Machine-learning estimates, not calculations

According to surrogate r²SCAN+rVV10, a film of cubic HoMg(100) on cubic Co(110) has a work of separation of 3.39 J/m². At the surrogate r²SCAN+rVV10 level, a film of tetragonal TaTe4(100) on cubic V3Sb(110) shows a work of separation of 3.05 J/m². At the surrogate r²SCAN+rVV10 level, a film of tetragonal CoSn2(110) on tetragonal Nb3B2(110) shows a work of separation of 3.22 J/m². At the surrogate r²SCAN+rVV10 level, a film of trigonal Nd2O2Se(01-11) on orthorhombic ZnCl2(100) shows a work of separation of 0.87 J/m².